Output of a DFT surrogate (not calculations):

compound & space group & system & method & lattice thermal conductivity without isotope scattering [W m⁻¹ K⁻¹] \\
\hline
vanadium(IV) oxide sulfate & P2 & T = 300 K & ML-r2SCAN+U & 5 \\